Neural-network predictions for materials that may not exist (not first-principles results)

[an ML model of a dielectric-dependent hybrid + SOC] β-Al1.5Ga0.5O3–β-Al0.5In0.25Ga1.25O3 heterointerface grown on β-Al0.25Ga1.75O3(001) (remark: this method failed a lab check): conduction band offset Ec(β-Al0.5In0.25Ga1.25O3) − Ec(β-Al1.5Ga0.5O3) = -1.12 eV
[an ML model of a dielectric-dependent hybrid + SOC] β-Ga2O3–β-Al1.25In0.5Ga0.25O3 heterointerface grown on β-Al1.25In0.25Ga0.5O3(001) (remark: this method failed a lab check): conduction band offset Ec(β-Al1.25In0.5Ga0.25O3) − Ec(β-Ga2O3) = 0.41 eV
[an ML model of a dielectric-dependent hybrid + SOC] Ba0.5Pb0.5Hf0.75Ti0.25O3–SrSnO3 heterointerface grown on LaInO3(001) (remark: this method failed a lab check): conduction band offset Ec(SrSnO3) − Ec(Ba0.5Pb0.5Hf0.75Ti0.25O3) = -0.85 eV
[an ML model of a dielectric-dependent hybrid + SOC] Y0.5Bi0.5LuO3/Sr0.5Pb0.5TiO3 on Ba0.5Pb0.5TiO3(001) (remark: this method failed a lab check): conduction band offset Ec(Sr0.5Pb0.5TiO3) − Ec(Y0.5Bi0.5LuO3) = -1.72 eV